amorphous Ge54In28Si18 oxide by ML-r2SCAN+rVV10 (remark: a learned potential made the glass) -> elastic modulus (E) 69 GPa
amorphous S8Te80As12 by ML-r2SCAN+rVV10 (remark: a learned potential made the glass) -> elastic modulus (E) 18.7 GPa
Fe–Co–B metallic glass (56 at.% Fe, 15 at.% Co and 29 at.% B) by ML-r2SCAN meta-GGA (remark: a learned potential made the glass; the modulus is about 15% above a fully relaxed glass's) -> elastic modulus (E) 200 GPa
a-Si-Al-O-N (cation ratio Si:Al = 68:32, N/(N+O) = 0.41) by ML-r2SCAN+rVV10 (remark: a learned potential made the glass) -> elastic modulus (E) 159 GPa
a-TeBO<sub>x</sub> (Te:B = 88:12) by ML-r2SCAN+rVV10 (remark: a learned potential made the glass) -> elastic modulus (E) 45.7 GPa
a-Ca-Zr-La-O-N (cation ratio Ca:Zr:La = 45:34:21, N/(N+O) = 0.39) by ML-r2SCAN+rVV10 (remark: a learned potential made the glass) -> elastic modulus (E) 84 GPa
Ni–Co–B metallic glass (57 at.% Ni, 28 at.% Co and 15 at.% B) by ML-r2SCAN meta-GGA (remark: a learned potential made the glass; the modulus is about 15% above a fully relaxed glass's) -> elastic modulus (E) 139 GPa
a-Al–Te–Se (18 at.% Al, 50 at.% Te and 32 at.% Se) by ML-r2SCAN+rVV10 (remark: a learned potential made the glass) -> elastic modulus (E) 21.3 GPa
a-InGaSiO<sub>x</sub> (In:Ga:Si = 83:10:7) by ML-r2SCAN+rVV10 (remark: a learned potential made the glass) -> elastic modulus (E) 106 GPa
amorphous Ga6Se78S16 by ML-r2SCAN+rVV10 (remark: a learned potential made the glass) -> elastic modulus (E) 12.7 GPa
a-Ga–Sb–Se–S (13 at.% Ga, 15 at.% Sb, 66 at.% Se and 6 at.% S) by ML-r2SCAN+rVV10 (remark: a learned potential made the glass) -> elastic modulus (E) 20.4 GPa
amorphous Ga32Se64P4 by ML-r2SCAN+rVV10 (remark: a learned potential made the glass) -> elastic modulus (E) 28.0 GPa
a-Mg-O-N (N/(N+O) = 0.19) by ML-r2SCAN+rVV10 (remark: a learned potential made the glass) -> elastic modulus (E) 117 GPa
a-In<sub>0.74</sub>Ga<sub>0.12</sub>Si<sub>0.11</sub>Hf<sub>0.03</sub>O<sub>x</sub> by ML-r2SCAN+rVV10 (remark: a learned potential made the glass) -> elastic modulus (E) 105 GPa
amorphous Zr87Sc8Al5 oxide by ML-r2SCAN+rVV10 (remark: a learned potential made the glass) -> elastic modulus (E) 141 GPa
a-La–Te–S (32 at.% La, 32 at.% Te and 36 at.% S) by ML-r2SCAN+rVV10 (remark: a learned potential made the glass) -> elastic modulus (E) 38.6 GPa
amorphous Ta66Hf34 oxide by ML-r2SCAN+rVV10 (remark: a learned potential made the glass) -> elastic modulus (E) 106 GPa
amorphous B59Zn41 oxide by ML-r2SCAN+rVV10 (remark: a learned potential made the glass) -> elastic modulus (E) 64 GPa
a-Ta<sub>0.71</sub>Si<sub>0.29</sub>O<sub>x</sub> by ML-r2SCAN+rVV10 (remark: a learned potential made the glass) -> elastic modulus (E) 81 GPa
a-Hf<sub>0.5</sub>Mg<sub>0.21</sub>Sr<sub>0.17</sub>La<sub>0.12</sub>O<sub>x</sub> by ML-r2SCAN+rVV10 (remark: a learned potential made the glass) -> elastic modulus (E) 109 GPa
amorphous Si66Ba27B7 oxide by ML-r2SCAN+rVV10 (remark: a learned potential made the glass) -> elastic modulus (E) 51.1 GPa
amorphous Fe45Ta22P16Nb17 by ML-r2SCAN meta-GGA (remark: a learned potential made the glass; the modulus is about 15% above a fully relaxed glass's) -> elastic modulus (E) 156 GPa
a-AlZrBO<sub>x</sub> (Al:Zr:B = 80:15:5) by ML-r2SCAN+rVV10 (remark: a learned potential made the glass) -> elastic modulus (E) 152 GPa
a-Zn<sub>0.48</sub>Ba<sub>0.39</sub>Ga<sub>0.13</sub>O<sub>x</sub> by ML-r2SCAN+rVV10 (remark: a learned potential made the glass) -> elastic modulus (E) 55 GPa
amorphous Co52B27Si13Mo8 by ML-r2SCAN meta-GGA (remark: a learned potential made the glass; the modulus is about 15% above a fully relaxed glass's) -> elastic modulus (E) 211 GPa
a-Si-Al-O-N (cation ratio Si:Al = 58:42, N/(N+O) = 0.47) by ML-r2SCAN+rVV10 (remark: a learned potential made the glass) -> elastic modulus (E) 175 GPa
a-Sn<sub>0.73</sub>Mg<sub>0.18</sub>Ga<sub>0.09</sub>O<sub>x</sub> by ML-r2SCAN+rVV10 (remark: a learned potential made the glass) -> elastic modulus (E) 130 GPa
a-AlHfO<sub>x</sub> (Al:Hf = 77:23) by ML-r2SCAN+rVV10 (remark: a learned potential made the glass) -> elastic modulus (E) 158 GPa
a-AlPbO<sub>x</sub> (Al:Pb = 77:23) by ML-r2SCAN+rVV10 (remark: a learned potential made the glass) -> elastic modulus (E) 90 GPa
amorphous Si60N32H8 at 2.048 g/cm³ by ML-r2SCAN+rVV10 (remark: a learned potential made the glass) -> elastic modulus (E) 99 GPa
a-Al<sub>0.54</sub>W<sub>0.33</sub>Ti<sub>0.13</sub>O<sub>x</sub> by ML-r2SCAN+rVV10 (remark: a learned potential made the glass) -> elastic modulus (E) 81 GPa
amorphous C86H14 at 2.401 g/cm³ by ML-r2SCAN+rVV10 (remark: a learned potential made the glass) -> elastic modulus (E) 331 GPa